Estimates from a network trained on simulations (not calculations)

Within ML-r²SCAN, CHCuN7 (P212121, no. 19) is found to have a formation energy of 0.26 eV/atom.
Within ML-r²SCAN, Sc4NiAl12 (Im-3m) is found to have a bulk modulus B_0 of 96 GPa.
Within ML-r²SCAN, Sr2CaO3 (C2/m) (remark: without LO-TO splitting) is found to have a highest Γ-point phonon frequency of 445 cm⁻¹.
the ZnInGaSeS3 (-111) surface (P1, no. 1) (from the bulk band edges) was studied in ML-r2SCAN+rVV10, where its IP equals 6.67 eV.
Within ML-r2SCAN with HSE06 band edges, Sb on Sn's site in HfSnSi2O7 (C2) (in the growth that favours it most) (remark: further charges may be stable) is found to have a defect formation energy at mid-gap of 0.89 eV.
Within an ML model of a learned potential, amorphous Se53Ti47 oxynitride with 40% N is found to have a mass density (ρ) of 4.27 g/cm³.
Within ML-r²SCAN, the (01-15) surface of TaMn5W2 (R-3m) is found to have a work function of 4.19 eV.
Within ML-HSE06 + spin-orbit coupling, the Al0.6875In0.3125As/Al0.3125Ga0.6875As0.875P0.125 heterojunction, coherently strained to (110)-oriented InP (remark: this method failed a lab check) is found to have a valence band step from Al0.3125Ga0.6875As0.875P0.125 to In0.3125Al0.6875As of -0.25 eV.
the RhGe/β-Ga2O3(100) interface was studied in ML-r²SCAN, where its specific interface energy γ_i equals 1.83 J m⁻².
Ta4MnCuGe4 (P4/mcc, no. 124) was studied in ML-r²SCAN, where its formation energy equals -0.22 eV/atom.
Within ML-r²SCAN, Zn6CuPt7Rh4 (Pm, no. 6) is found to have a formation energy of -0.39 eV/atom.
Within ML-HSE, Cl replacing S (Cl_S) in GaS (P63/mmc, no. 194) (remark: further charges may be stable) is found to have a (1+/0) CTL above the VBM of 1.69 eV.